compound, symmetry, theory, imaginary part of the dielectric function at 633 nm
Ga4PtIrY2, "Amm2, #38", ML-r²SCAN, 19